Estimates, from a fitted model

# ML-estimated highest Raman-active frequency [cm-1]; ML-estimated formation enthalpy [eV/atom]; ML-estimated melting point [kelvins]; ML-estimated compression modulus [GPa]
ZnAg4As2 = 190, -0.03, 869, 74
CaSiAs₂ = 430, -0.69, 1413, 55
Mn₇O₁₂Ba = 640, -2.18, 1763, 162
RbTaSi3O9 = 1200, -3.05, 1717, 78
CaBa₂SeO₆ [I4/m] = 750, -2.52, 1919, 122
Si₀.₆₆₅Ge₀.₂₈₅S = 560, -0.61, 952, 25.0
CsGaH4 = 1800, -0.25, 469, 9.2
KTe₁.₃S₀.₇ = 290, -0.69, 707, 15.7
Nd₂Mn₃Sb₄Te₀.₁₅S₁₁.₈₅ = 330, -0.98, 1152, 47.6
Tl₃SbSe₃ = 200, -0.35, 624, 19.2
LaCs₃O₆ = 890, -1.79, 1088, 34.4
OF₃ = 1300, -0.14, 103, 5.1
SbNCl₂ = 990, -0.38, 390, 14.3
PdMn₂La₄S₉ = 370, -1.90, 1657, 70
KBiAs2O7 = 900, -1.56, 1148, 45.8
RbNa₃Ir₂O₆ = 630, -1.40, 1239, 81
PdBa₂Ge₂ = 230, -0.75, 1284, 43.7
Er₂O₆S = 1100, -3.05, 1796, 133
Ge₂H₂O₃ = 2100, -1.19, 503, 17.7
Y₂Se₃O₁₂ = 980, -1.82, 1053, 50.0
IrRb₂C₂ = 1800, 0.01, 1196, 38.3
Sr₂Fe₀.₄₄₄Mg₀.₂₉₆Ni₀.₂₅Te₀.₉O₆ = 770, -2.38, 1731, 141
Cs2PdN2 = 1100, -0.23, 854, 25.0
TlNbTi₃O₉ = 900, -2.92, 1643, 108